Surrogate-model predictions

When a defect pair of a Mg-for-Ga substitution and an interstitial Mn atom in ZB GaAs is calculated with surrogate HSE, the binding energy (positive if they attract) (Fermi level at mid-gap) is 0.58 eV.
When a defect pair of a Fe-for-Hf substitution and an interstitial Be atom in ordered Hf₀.₅Zr₀.₅O₂ (No. 7) (alloy with ordered site occupancy) is calculated with ML-predicted HSE, the binding energy (positive if they attract) (Fe_Hf(-2) + Be_i(0) → Fe_Hf–Be_i(-2)) is 0.87 eV.
When a defect pair of a Mo-for-Hf substitution and an interstitial K atom in ferroelectric orthorhombic HfO₂ is calculated with ML-HSE, the binding energy (positive if they attract) (Fermi level at the host's own trapped hole's level) is 0 eV.
We ran ML-estimated HSE on a defect pair of a Mn-for-Ga substitution and a native O interstitial in β-Ga₂O₃ and found that its binding energy (positive if they attract) (Mn_Ga(+1) + O_i(+1) → Mn_Ga–O_i(+2)) is 0.01 eV.
When C on O's site next to Si on Zn's site in wurtzite ZnO (P63mc) is calculated with ML-HSE, the binding energy (positive if they attract) (C_O(0) + Si_Zn(+2) → C_O–Si_Zn(+2)) is 0.3 eV.
When a defect pair of a Cd-for-Sn substitution and a vacancy on the O sublattice in alpha-SnO is calculated with ML-estimated HSE, the binding energy (positive if they attract) (Fermi level at the conduction band's bottom) is 0.57 eV.
When vacancy-assisted diffusion of substitutional Cl on N sites in hexagonal BN (q = -1) is calculated with ML-estimated r²SCAN, the migration barrier is 5.78 eV.
We ran ML-HSE on a defect pair of a Cu-for-Zr substitution and an interstitial Na atom in monoclinic ZrO₂ (No. 14) and found that its binding energy (positive if they attract) (Cu_Zr(+1) + Na_i(+1) → Cu_Zr–Na_i(+2)) is 0.47 eV.
When Y on Al's site next to Zn on Al's site in wurtzite AlN (P63mc) is calculated with ML-HSE (remark: shallow levels aren't counted), the transition level below conduction band (+1/0) is 5.41 eV.
We ran surrogate HSE on a defect pair of substitutional Li and substitutional Zn in diamond cubic Si (No. 227) (remark: shallow levels aren't counted) and found that its transition level above valence band (0/-1) is 0.41 eV.
When a defect pair of a Mn-for-Ti substitution and a vacancy on the Ti sublattice in rutile TiO₂ is calculated with ML-HSE (remark: shallow levels aren't counted), the transition level above valence band (-4/-5) is 2.07 eV.
When a defect pair of a Be-for-Cu substitution and a Ni-for-Cu substitution in cuprite Cu₂O is calculated with estimated HSE, the binding energy (positive if they attract) (between neutral defects) is 0.53 eV.
We ran estimated HSE on a defect pair of a Ca-for-Ge substitution and an In-for-Ge substitution in rutile GeO₂ (No. 136) (remark: shallow levels aren't counted) and found that its transition level above valence band (-2/-3) is 1.9 eV.
When vacancy-assisted diffusion of substitutional Hf on B sites in zinc-blende BAs (q = -2) is calculated with ML-r²SCAN, the migration barrier is 3.72 eV.
We ran ML-HSE on a defect pair of a Bi-for-C substitution and a vacancy on the Si sublattice in 3C-SiC (No. 216) and found that its binding energy (positive if they attract) (Bi_C(+1) + v_Si(-1) → Bi_C–v_Si(0)) is 4.55 eV.
When C on Ga's site next to interstitial Na in wurtzite GaN (P63mc) is calculated with ML-estimated HSE, the binding energy (positive if they attract) (C_Ga(+1) + Na_i(+1) + 2 e⁻ → C_Ga–Na_i(0)) is 0.99 eV.
When a defect pair of an interstitial Be atom and an interstitial Fe atom in cubic Sc₂O₃ (No. 206) is calculated with ML-HSE, the binding energy (positive if they attract) (Be_i(+2) + Fe_i(+2) → Be_i–Fe_i(+4)) is -0.81 eV.
We ran estimated HSE on a defect pair of a B-for-Mg substitution and an interstitial Fe atom in rock-salt MgO (remark: shallow levels aren't counted) and found that its transition level above valence band (+1/0) is 5.52 eV.
When a defect pair of an As-for-Si substitution and an O-for-Si substitution in zinc-blende Si₀.₅Ge₀.₅ (alloy with ordered site occupancy) is calculated with estimated HSE (remark: shallow levels aren't counted), the transition level above valence band (0/-1) is 0.75 eV.
We ran surrogate HSE on a defect pair of a Re-for-Al substitution and a native O interstitial in rhombohedral LaAlO₃ (No. 167) and found that its binding energy (positive if they attract) (Re_Al(0) + O_i(-2) → Re_Al–O_i(-2)) is 0.6 eV.
We ran surrogate HSE on a defect pair of an As-for-O substitution and a vacancy on the O sublattice in InGaZnO₄ (No. 10) (alloy with ordered site occupancy) and found that its binding energy (positive if they attract) (As_O(+5) + v_O(+2) → As_O–v_O(+7)) is -1.81 eV.
When W migration by the interstitial mechanism in Al2O3 (R-3c) (corundum, charge +6) is calculated with surrogate r²SCAN, the migration barrier is 4.97 eV.
We ran ML-HSE on a defect pair of a Sr-for-La substitution and a W-for-La substitution in hexagonal La₂O₃ (No. 164) (remark: shallow levels aren't counted) and found that its transition level above valence band (-3/-4) is 4.95 eV.
We ran ML-predicted r²SCAN on Mn migration by the interstitial mechanism in Ge (Fd-3m) (diamond-cubic, charge 0) and found that its migration barrier is 0.33 eV.